Within ML-DFT-r2SCAN, Au in Al at 800 K is found to have a grain boundary segregation free energy of -0.4 eV. Sn solute in Ru at 900 K was studied in ML-DFT-r2SCAN, where its grain boundary segregation free energy equals -0.7 eV. F solute in Al at 750 K was studied in ML-DFT-r2SCAN, where its grain boundary segregation free energy equals -0.7 eV. P solute in Co at 450 K was studied in ML-DFT-r2SCAN, where its grain boundary segregation free energy equals -0.9 eV. C solute in Pt at 650 K was studied in ML-DFT-r2SCAN, where its grain boundary segregation free energy equals -0.3 eV. Within ML-DFT-r2SCAN, Te in Ni at 700 K is found to have a grain boundary segregation free energy of -0.9 eV. Within ML-DFT-r2SCAN, Na solute in Ag at 550 K is found to have a grain boundary segregation free energy of -0.3 eV. Within ML-DFT-r2SCAN, Ga solute in Ag at 850 K is found to have a grain boundary segregation free energy of -0.2 eV. Cr solute in Ru at 500 K was studied in ML-DFT-r2SCAN, where its grain boundary segregation free energy equals -0.2 eV. Within ML-DFT-r2SCAN, Mo solute in Al at 700 K is found to have a grain boundary segregation free energy of -0.3 eV. K in Ru at 750 K was studied in ML-DFT-r2SCAN, where its grain boundary segregation free energy equals -1.7 eV. Ga solute in Co at 550 K was studied in ML-DFT-r2SCAN, where its grain boundary segregation free energy equals -0.2 eV. Ba solute in Ta at 500 K was studied in ML-DFT-r2SCAN, where its grain boundary segregation free energy equals -1.7 eV. Cl in Al at 550 K was studied in ML-DFT-r2SCAN, where its grain boundary segregation free energy equals -1.4 eV. Cl solute in Al at 600 K was studied in ML-DFT-r2SCAN, where its grain boundary segregation free energy equals -1.4 eV. Within ML-DFT-r2SCAN, Y solute in Al at 700 K is found to have a grain boundary segregation free energy of -0.9 eV.